Surrogate-model predictions

Crystal, Functional, Separation work [J/m²]
P-4m2 Si3Ge(210) [diamond structure (310)] on top of Fm-3m NaCl(100), surrogate r2SCAN+rVV10, 0.27